Estimates only: a machine-learned model predicted what each named method would give, and no value below is a calculation or measurement. Some random noise has been added.

Estimated relaxed work of separation (cost per unit area of detaching the film, with the impurity on the more favourable face) for Pd(111) on ζ-Fe2N-type Mo2C(111) with 7.1 F atoms per square nanometre trapped beneath the film (remark: this method has passed no lab check, and failed one on pairs that react) (surrogate r2SCAN+rVV10): about 1.0 J/m².
Surrogate r2SCAN+rVV10 | Ir(001) on B-type pentoxide-type Ta2O5(110) with 9.5 atoms/nm² of Mn where the two meet (remark: this method failed a lab check: a work of adhesion's change between two substrates) | work of separation (relaxed separated slabs minus the joined interface, per unit area, with the impurity on its preferred side) | 3.02 J/m2
With exchange and correlation described by surrogate r2SCAN+rVV10, the impurity-modified work of separation for Cu(111) bonded to corundum-type Al2O3(11-20) with O impurities at 8.4e14 cm⁻² in between (remark: this method failed a lab check: a work of adhesion's change between two substrates) is 1.92 J/m2.
Using surrogate r2SCAN, we find that the work of separation for Ru(0001) in contact with lithium niobate-type LiTaO3(10-10) across an interface containing F at 6.4 atoms per nm² (remark: not checked against measurements) is 1.3 J/m2.
For reference, the surrogate r2SCAN work of separation (relaxed, with the impurity staying on whichever surface gives the lower energy) for the K(110)-on-rock salt-type TiN(110) interface carrying S at 1/2 monolayer coverage (remark: not checked against measurements) is about 1.1 J/m2.
The surrogate r2SCAN functional places the work of adhesion (energy per area to part the interface into relaxed surfaces, leaving the impurity where the energy is lower) for Cu(111) on YF3(010) (β-YF3 structure) with an amount of O equivalent to 0.15 ML trapped beneath the film (remark: not checked against measurements) at about 0.4 J/m2.
Surrogate r2SCAN predicts the work of separation (relaxed, with the impurity staying on whichever surface gives the lower energy) for the Ru(0001)/Ni2B(101) (CuAl2 structure) interface with 3.1e14 atoms/cm² of Zr (remark: not checked against measurements) to be about 3.51 J/m2.
For the Sb(0001)/Ta2O5(100) (B-type pentoxide structure) interface with 9.4 atoms of C per square nanometre (remark: this method failed a lab check: a work of adhesion's change between two substrates), surrogate r2SCAN+rVV10 gives the relaxed interfacial work of separation as 0.5 J/m².
Here the relaxed work of separation for NaCl(001) (rock salt structure) coated with Cr(110), with 8.6e14 atoms/cm² of Mn at the boundary (remark: not checked against measurements) is given by surrogate r2SCAN as 0.6 J/m2.
Estimated relaxed work of adhesion for the Cd(0001)/B-ended ScB2(11-21) (aluminium diboride structure) junction incorporating Cl at 11.9 atoms per nm² (remark: not checked against measurements) (surrogate r2SCAN): 1.0 J/m².
The short answer is that the surrogate r2SCAN separation energy per unit area (after relaxation, impurity kept on the side that minimizes the energy) for an overlayer of Ir(111) on tetragonal zirconia-type HfO2(101) with a sheet density of 8.9e14 H atoms per cm² at the buried interface (remark: not checked against measurements) is 0.3 J/m².
For PtCoO2(01-12) (delafossite structure) coated with Ag(111), with O at a dose of 4.6e14 cm^-2 at the boundary (remark: this method has passed no lab check, and failed one on pairs that react), the surrogate r2SCAN+rVV10 relaxed adhesion energy (work per area to split the interface, minimized over which surface keeps the impurity) is 2.01 J/m².
For Ta-ended Ta2AlC(0001) (211 MAX structure) covered first with 1.0e15 atoms/cm² of B and then with Ag(001) (remark: this method has passed no lab check, and failed one on pairs that react), we find the surrogate r2SCAN+rVV10 work of adhesion (energy per area to part the interface into relaxed surfaces, leaving the impurity where the energy is lower) to be about 2.6 J/m².
Surrogate r2SCAN+rVV10 puts the relaxed film-substrate work of separation for rock salt-type ZrN(110) covered first with 6.8 atoms/nm² of O and then with Mo(110) (remark: this method has passed no lab check, and failed one on pairs that react) at about 1.5 J/m2.
Applied to the Pb(111)/NbB(010) (CrB structure) interface after the addition of B at 4.8 atoms per nm² (remark: not checked against measurements), surrogate r2SCAN gives the work of adhesion (energy per area to part the interface into relaxed surfaces, leaving the impurity where the energy is lower) as 1.64 J/m².
